A fitted model's guesses for known or invented materials (not simulated directly):

ML-r²SCAN+rVV10 run on monolayer h-BN on TaS2 finished: rigid work of separation = 0.3 J/m²
ML-r2SCAN run on a-(SrO)0.529(SiO2)0.413(Al2O3)0.058 (remark: a learned potential made the glass) finished: ΔE_form = -3.2 eV atom⁻¹